# Predictions of a model fitted to DFT (not first-principles results)

We ran ML-r2SCAN+rVV10 on monolayer GeS on a Sn(101) electrode and found that its unrelaxed work of separation is 0.46 J/m². When strontium dialuminate (SrAl₄O₇) [Aea2, orthorhombic] is calculated with ML-r2SCAN, the bulk modulus is 87 GPa. When Sc₃Ta₂Zn₃₃Au₃ [P3m1, trigonal] is calculated with ML-r2SCAN, the shear modulus is 50 GPa. We ran ML-r2SCAN on Zr3Cu2IrZn3 [P-62m] and found that its plasma frequency is 3.30 eV. We ran ML-r2SCAN on the Ca_Cu + Cu_Ca antisite pair in CaCuAs₂O₇ [P2₁/c, monoclinic] (charge: 0) and found that its energy to exchange two nearby atoms is 1.82 eV. When ZrCo₂O₅ [Cmcm, orthorhombic] is calculated with ML-r2SCAN+U, the estimated band gap is 1.73 eV. We ran ML-r2SCAN+rVV10 on C₁₆H₂₀Mo₆N₆O₂₂Sr [P1̄, triclinic] and found that its electron effective mass is 10.4 electron masses. We ran ML-HSE06 on a (201̄) slab of Rb₂WCl₆ [C2/m, monoclinic] (from the bulk band edges) and found that its ionization energy is 5.93 eV. When a (011̄5) slab of Sc₂Au₃P₄ [R3̄m, rhombohedral] is calculated with ML-RPBE, the adsorption energy of O by RPBE is -0.43 eV. We ran ML-r2SCAN+U on SrMg₃ZrMn₉O₁₉ [P2₁, monoclinic] and found that its bulk modulus is 149 GPa. We ran ML-r2SCAN+rVV10 on a (301) slab of K₂CdSiTe₄ [I4̄2m, tetragonal] and found that its ionization energy is 3.85 eV. We ran ML-r2SCAN+rVV10 on melt-quenched amorphous gallium-antimony-tellurium-selenium (12 at.% Ga, 11 at.% Sb, 51 at.% Te and 26 at.% Se) (remark: a learned potential made the glass) and found that its density is 5.42 g/cm³.